Estimated by a model fitted to DFT

Formula & Method & Remark & Work of separation W_sep [J m-2] \\
\hline
Cmcm TiSi2(010) on Pbam Y4C5(110) & ML-r2SCAN+rVV10 & - & 2.77 \\
monoclinic Co2Al9(101)/CaCu5-type ThIr5(10-10) stack & ML-r2SCAN+rVV10 & - & 4.37 \\
cubic LaMg(100)/tetragonal AlInAs2(100) [zincblende (110)] stack & ML-r2SCAN+rVV10 & this method failed a lab check: work of separation & 1.93 \\
cubic Si(110)/tetragonal Si3Ge(110) [diamond structure (100)] stack & ML-r2SCAN+rVV10 & - & 2.71 \\